Estimated by a model fitted to DFT

| Compound | Symmetry | Case | Method | Binding energy of the -3 complex [eV] |
|---|---|---|---|---|
| bixbyite In2O3 | Ia-3 | missing In atom paired with an O interstitial | estimated HSE06 | 0.67 |